RuNi₅ (P4/mmm) by ML-r2SCAN meta-GGA => predicted bandgap 0.00 eV
HfSi₅N₈(001) slab (C2/m) by ML-r2SCAN meta-GGA => surface formation energy 1.78 J m⁻²
K2O2Se (P-3m1), temperature: 300 by ML-r2SCAN meta-GGA => average lattice thermal conductivity κL at 300 K without isotope scattering (Boltzmann transport equation, r2SCAN) 1.43 W/m-K
Ti3Mg on amorphous Al2O3 with 4.5 O/nm² between them by ML-r2SCAN meta-GGA (remark: a learned potential made the glass) => rigid work of separation 2.69 J m⁻²
Sr₃Ca–a-HfO₂ interface, interfacial oxygen 2 nm⁻² by ML-r2SCAN meta-GGA (remark: a learned potential made the glass) => rigid work of separation 2.79 J m⁻²
Mo₂N/Si (100) interface by ML-r2SCAN meta-GGA => interfacial energy γ 1.05 J m⁻²
SrS (100) [Fm-3m] on top of TiO₂ (100) [P4₂/mnm] by ML-r2SCAN+rVV10 with HSE06 band edges => VBO (SrS − TiO₂) 2.37 eV
1L SnS₂ in contact with Ga (010) by ML-r2SCAN+rVV10 with HSE06 band edges (remark: this method failed a lab check) => Schottky barrier to the conduction band 0.77 eV
IrGe/BAs (001) interface by ML-r2SCAN meta-GGA => interfacial energy γ 0.85 J m⁻²
Y₂Ba₃O₆ (I4/mmm) by an ML model of a calculation of effective masses (r2SCAN on HSE06's structure, without spin-orbit coupling) => mean hole effective mass mh* 1.71 m₀
Ag (111) [Fm-3m] with a V₃S (110) [I-42m] overlayer by ML-r2SCAN+rVV10 (remark: this method failed a lab check) => separation work 2.06 J m⁻²
junction between InGaAs (In fraction 0.75) and In₀.₅₆₂₅Al₀.₁₈₇₅Ga₀.₂₅As, pseudomorphic on In₀.₃₇₅Al₀.₆₂₅As(001) by ML-HSE06+SOC (remark: this method failed a lab check) => CBO (In₀.₅₆₂₅Al₀.₁₈₇₅Ga₀.₂₅As − In₀.₇₅Ga₀.₂₅As) 0.29 eV
Sn₄Cu₄Nb₃ (P-43m) by ML-r2SCAN meta-GGA => formation enthalpy -0.01 eV/atom
BiCu₄Ca₅As₄ (Pmmm) by ML-r2SCAN+rVV10 => formation enthalpy -0.88 eV/atom
In₆NiPd (R-3) by ML-r2SCAN+rVV10 => Drude plasma energy ħΩ_p 5.74 eV
a-Te₀.₆₄Ge₀.₂₇Ga₀.₀₉ by ML-r2SCAN with HSE06's shift (remark: a learned potential made the glass; this method failed a lab check) => predicted Tauc gap energy ET 0.55 eV
S dissolved in Ti at 500 K by ML-r2SCAN meta-GGA => grain-boundary segregation free energy ΔG_seg -0.51 eV
a-Si₀.₅₁Al₀.₃₃Ca₀.₁₆Ox by ML-r2SCAN+rVV10 (remark: a learned potential made the glass) => modulus of elasticity 79 GPa
ZnLa₂BaO₅(101) slab (I4/mcm), from the bulk band edges by ML-r2SCAN meta-GGA => ionisation energy 4.95 eV
Ta dissolved in Al at 400 K by ML-r2SCAN meta-GGA => grain-boundary segregation free energy ΔG_seg -0.33 eV
Nb₃Sb/β-Ga₂O₃ (001) interface by ML-r2SCAN with HSE06 band edges (remark: this method failed a lab check) => Schottky barrier to the conduction band 0.17 eV
V₃Pd/Si (110) interface, with Li segregation by ML-r2SCAN with HSE06 band edges (remark: this method failed a lab check) => Schottky barrier to the conduction band 0.39 eV
SmLiS₂ (R-3m), Sm_Li center by ML-r2SCAN+rVV10 with HSE06 band edges (remark: further charges may be stable; 4f levels left out) => (0/−) defect level above the top of the valence band 2.97 eV
a-Ga₀.₃₉Ti₀.₃₄Zn₀.₂₇Ox by ML-r2SCAN+rVV10 (remark: a learned potential made the glass) => E_form -2.42 eV/atom